Output of a DFT surrogate for known or invented materials (not simulated directly)

InMg3P4Y (P-42m) / ML-r2SCAN+rVV10 / formation energy per atom: -0.80 eV per atom
Ni3Sn4/3C-SiC(110) Schottky junction / ML-r2SCAN with HSE06 band edges (remark: this method failed a lab check) / Schottky barrier to the conduction band: 0.69 eV
AsF8Sb (P2_1/m), Va(F) migration, ion charge: 1, path: the easiest / ML-HSE06 on a learned potential's paths / migration barrier: 0.23 eV
CaCuSe2TeY (Cmcm), hydrogen in an interstitial position, in the growth limit that most favours this defect / ML-r2SCAN+rVV10 with HSE06 band edges (remark: further charges may be stable) / E_form (EF at midgap): 1.91 eV